Ca₃SrTe₄ (#65) | ML-r2SCAN+rVV10 | C33: 71 GPa